# ML estimates for real and hypothetical materials (not simulated directly)

ML-r²SCAN+U shifted to the HSE06 gap run on CoO8P2Y (P21/m, monoclinic) finished: long-wavelength index of refraction = 1.86
ML-r²SCAN+rVV10 shifted to the HSE06 gap run on (SF6)(F2) (C2/m) finished: long-wavelength index of refraction = 1.419
ML-r²SCAN shifted to the HSE06 gap with spin–orbit coupling run on As3LiO9Pb (P-1, triclinic) finished: long-wavelength index of refraction = 1.85
ML-r²SCAN+U shifted to the HSE06 gap run on BaFe3O7 (P21) finished: long-wavelength index of refraction = 2.55